Estimated by a model fitted to DFT

Crystal & Space group & System & Functional & Result \\
\hline
ferroelectric orthorhombic hafnium(IV) oxide & - & Li_Hf-Zr_Hf associate & surrogate HSE06 & binding energy Eb for EF at midgap (energy cost of separating the pair) 0.1 eV \\
SiC & P63mc & Sn migration by the interstitial mechanism, 4H, charge -2 & estimated r2SCAN & migration barrier 2.03 eV \\